# Surrogate-model predictions for real and hypothetical materials

With ML-r²SCAN, we obtain for NaV₂Ga₃AsSe₈O₃ (#2) a ρ_calc of 4.38 g cm⁻³.

Calculations on K5TcO4F2 (Cm) with ML-r²SCAN yield a C12 of 26 GPa.

Calculations on Sb₂Te(0001) [P3̄m1]/GdSb(100) [Fm3̄m] with ML-r²SCAN+rVV10 yield a ΔΦ (film relative to the substrate) of 0.27 eV.

Calculations on AgSbOSe (#57) with ML-r²SCAN yield a predicted minimum direct band gap with spin-orbit coupling of 1.29 eV.

Calculations on BaBe₃Hf₄O₁₂ (#204) with ML-r²SCAN yield a band gap pressure coefficient of 8 meV/GPa.

Calculations on a neutral Ir vacancy in Ir2FeGe (Fm-3m) (Ir-rich) with ML-r²SCAN yield a formation energy of the unrelaxed defect of 0.68 eV.

Calculations on BaMg4Cu6Au (C2/m) with ML-r²SCAN yield a reflectance at 450 nm of 60.2 %.

Calculations on Na₂ZnGeO₄ (#82) with ML-r²SCAN yield a C33 of 86 GPa.

With ML-r²SCAN, we obtain for Ca5Zr3 (P4/mmm) a minimum plasma frequency of 1.32 eV.

Calculations on Al₂SnO₄ (#40) with ML-r²SCAN yield a birefringence of 0.095.

With ML-r²SCAN+rVV10, we obtain for CdSe(0001)A [P6₃mc]/C(111) [Fd3̄m], fit 3 a shortest interfacial contact distance of 2.01 Å.

With ML-r²SCAN, we obtain for Hf2Mg4Sc3Ir9 (F-43m) a max. phononic bandgap width of 39 1/cm.

Calculations on IrRu8 (I4/mmm) with ML-r²SCAN yield a maximum sphere-projected spin moment of 0.50 Bohr magnetons.

Calculations on Si(001) contacted by GdB₆ with ML-r²SCAN with HSE06 band edges (remark: this method failed a lab check; 4f levels left out) yield a p-type Schottky barrier height of 0.76 eV.

Calculations on YBiS₃ (#11) with ML-r²SCAN+rVV10 yield a bulk modulus B of 36 GPa.

With ML-r²SCAN, we obtain for La₂Ru₂Cu (#71) an Im ε_inter at ħω = 1.25 eV of 30.4.